crystal, symmetry, method, highest polar longitudinal optical phonon frequency [cm^-1]
Ca2SbN3, C2/m, ML-DFT-r2SCAN, 660
Rb2BaV4MoO15, P4/nbm, ML-DFT-r2SCAN, 1031